Estimated by a model fitted to DFT

Q: What does ML-predicted DFT-r2SCAN give for V$_{Si}$-mediated Ga$_{Si}$ diffusion in Si (silicon) (2- charge state)?
A: The migration barrier is 1.14 eV.

Task: estimate the ML-estimated DFT-r2SCAN result for V$_{Ti}$-mediated Fe$_{Ti}$ diffusion in rutile titania (neutral charge state).
Answer: migration barrier 1.86 eV

Task: estimate the ML-predicted DFT-r2SCAN result for V$_{Si}$-mediated Nb$_{Si}$ diffusion in C54 titanium disilicide.
Answer: migration barrier 1.75 eV

Q: What does ML-predicted DFT-r2SCAN give for diffusion of interstitial K in cuprite copper(I) oxide (1+ charge state)?
A: The migration barrier is 0.23 eV.

Task: estimate the ML-DFT-r2SCAN result for diffusion of interstitial P in wurtzite beryllia (1- charge state).
Answer: migration barrier 1.5 eV

Q: What does ML-estimated DFT-r2SCAN give for Ba migration by the interstitial mechanism in SrTiO3 (space group I4/mcm) (tetragonal, charge +2)?
A: The migration barrier is 1.61 eV.

Task: estimate the estimated DFT-HSE06 result for V$_{N}$-mediated Se$_{N}$ diffusion in β-silicon nitride (2- charge state).
Answer: migration barrier 5.06 eV

Task: estimate the ML-estimated DFT-r2SCAN result for V$_{In}$-mediated W$_{In}$ diffusion in InP (indium(III) phosphide) (2- charge state).
Answer: migration barrier 2.21 eV

Task: estimate the ML-estimated DFT-r2SCAN result for Mg migration by the vacancy mechanism in TiC (space group Fm-3m) (rock-salt, on C's site, paired with a vacancy of C).
Answer: migration barrier 4.89 eV

Q: What does ML-DFT-r2SCAN give for Si migration by the interstitial mechanism in Y2O3 (space group Ia-3) (bixbyite, charge +2)?
A: The migration barrier is 1.76 eV.

Q: What does ML-predicted DFT-r2SCAN give for diffusion of interstitial Se in tetragonal zirconium dioxide (2+ charge state)?
A: The migration barrier is 1.43 eV.

Q: What does ML-DFT-r2SCAN give for diffusion of interstitial Sn in GaSb (gallium antimonide) (1+ charge state)?
A: The migration barrier is 0.94 eV.